Properties predicted by machine learning (not first-principles results).

Formula  Symmetry  Theory  r2SCAN-calculated gap in the absence of spin-orbit effects [eV]
hexagonal CsK12Ba2Cu3Sb4As2  P63/mmc  ML-DFT (r2SCAN)  1.0